Estimates, from a fitted model

# ML-estimated Young's modulus [GPa]
Ru₀.₁₈Rh₀.₈₂: 380
Co1.65Cu2.35 [Im-3m]: 160
CsBiO₂: 31
Gd₅Te₇: 67
V₃Pd₀.₄Au₀.₆: 220
scandium pyrogermanate: 190
CrC0.291N0.679 [Fm-3m]: 440
In₆H₁₅I₂O: 16
Si₀.₉₅Ge₀.₀₅B: 280
GdGaSn: 100
NbB₀.₀₈₇C₀.₇₈₃: 410
Ti₄CN₃: 470
Mn₁₃Zn₁₂₆: 110
La0.4Ho2.6TaO7: 210
Mg3Ga2O6 [I4/mmm]: 200
GaHo2TaO7: 230